Surrogate-model predictions

MgO (magnesia), Ag-for-Mg substitution next to a C-for-O substitution by estimated HSE => binding energy (energy cost of separating the pair) for Ag_Mg′ + C_O′ -> (Ag_Mg–C_O)′′ 0.06 eV
wurtzite AlN (P63mc), Hf on Al's site next to interstitial vanadium (V, which isn't a vacancy) by estimated HSE => binding energy (energy cost of separating the pair) for Hf_Al^× + vanadium_i^× -> (Hf_Al–vanadium_i)^× 1.47 eV
monoclinic hafnium dioxide, As-for-O substitution next to a Fe-for-Hf substitution by ML-estimated HSE => binding energy (energy cost of separating the pair) for As_O^••••• + Fe_Hf^× -> (As_O–Fe_Hf)^••••• 2.23 eV
Ge (germanium), substitutional Sn atom next to a Ge self-interstitial by estimated HSE => binding energy (energy cost of separating the pair) for Sn_Ge^× + Ge_i^•• -> (Sn_Ge–Ge_i)^•• 0.13 eV
2H-molybdenum(IV) sulfide, Na-for-Mo substitution next to a Si-for-S substitution by ML-predicted HSE => binding energy (energy cost of separating the pair) for Na_Mo′′ + Si_S^× -> (Na_Mo–Si_S)′′ 1 eV
monoclinic ZrO2 (P21/c), interstitial Co next to interstitial vanadium (V, which isn't a vacancy) by ML-HSE => binding energy (energy cost of separating the pair) for Co_i^• + vanadium_i^• -> (Co_i–vanadium_i)^•• 0.27 eV
zinc-blende GaAs (F-43m), Sb on Ga's site next to Te on As's site by estimated HSE => binding energy (energy cost of separating the pair) for Sb_Ga^•• + Te_As^• + 2 e⁻ -> (Sb_Ga–Te_As)^• -0.14 eV
α-quartz silicon dioxide (#154), Fe-for-Si substitution next to a vacant O site by ML-predicted HSE => binding energy (energy cost of separating the pair) for neutral defects 2.42 eV
zinc-blende GaSb (F-43m), Cd on Ga's site next to N on Sb's site by ML-estimated HSE => binding energy (energy cost of separating the pair) for Fermi level in the middle of the gap 0.53 eV
GaN (gallium(III) nitride), Lu-for-Ga substitution next to a P-for-N substitution by ML-predicted HSE => binding energy (energy cost of separating the pair) for Lu_Ga^× + P_N^• -> (Lu_Ga–P_N)^• -0.17 eV
4H-carborundum, O-for-C substitution next to the Cr interstitial by surrogate HSE => binding energy (energy cost of separating the pair) for O_C^× + Cr_i^× -> (O_C–Cr_i)^× 1.84 eV
Si (elemental silicon), substitutional Te atom next to the Na interstitial by surrogate HSE => binding energy (energy cost of separating the pair) for Te_Si^× + Na_i^• -> (Te_Si–Na_i)^• 0.41 eV
HfZrO4 (hafnium zirconate) (#7), Sc-for-Hf substitution next to a vacant Zr site, an ordered alloy by estimated HSE => binding energy (energy cost of separating the pair) for Fermi level at the conduction band minimum -0.48 eV
zinc-blende InP (F-43m), Ag on In's site next to O on P's site by estimated HSE => binding energy (energy cost of separating the pair) for Ag_In′′ + O_P^• -> (Ag_In–O_P)′ 1.26 eV
θ-aluminium oxide (#12), Be-for-Al substitution next to a N-for-O substitution by ML-estimated HSE => binding energy (energy cost of separating the pair) for neutral defects 1.34 eV
bixbyite In2O3 (Ia-3), S on O's site next to Sb on In's site by ML-estimated HSE => binding energy (energy cost of separating the pair) for S_O^× + Sb_In^•• -> (S_O–Sb_In)^•• 0.03 eV
rutile GeO2 (P42/mnm), As on O's site next to interstitial Na by surrogate HSE => binding energy (energy cost of separating the pair) for As_O^••• + Na_i^• -> (As_O–Na_i)^•••• -0.59 eV
wurtzite ZnO (P63mc), Lu on Zn's site next to Si on Zn's site by ML-estimated HSE => binding energy (energy cost of separating the pair) for Fermi level at the valence band maximum -0.89 eV
2H-tungsten disulphide, Nb-for-W substitution next to a Sc-for-W substitution by ML-estimated HSE => binding energy (energy cost of separating the pair) for neutral defects -0.21 eV
rhombohedral lanthanum aluminum oxide, Sn-for-Al substitution next to a vacant Al site by ML-HSE => binding energy (energy cost of separating the pair) for Sn_Al^• + Va_Al^× -> (Sn_Al–Va_Al)^• 0.29 eV
C (carbon) (#227), substitutional Al atom next to a substitutional Sb atom by ML-predicted HSE => binding energy (energy cost of separating the pair) for Al_C^• + Sb_C^• -> (Al_C–Sb_C)^•• 1.94 eV
cubic zinc(II) sulfide, Be-for-Zn substitution next to a Se-for-S substitution by ML-HSE => binding energy (energy cost of separating the pair) for Be_Zn^× + Se_S^× -> (Be_Zn–Se_S)^× 0.17 eV
β-trisilicon tetranitride, Ge-for-Si substitution next to a Lu-for-Si substitution by ML-HSE => binding energy (energy cost of separating the pair) for Ge_Si^× + Lu_Si^• -> (Ge_Si–Lu_Si)^• 0.11 eV
CdTe (cadmium(II) telluride), Cu-for-Cd substitution next to a Ga-for-Cd substitution by estimated HSE => binding energy (energy cost of separating the pair) for Fermi level in the middle of the gap 0.33 eV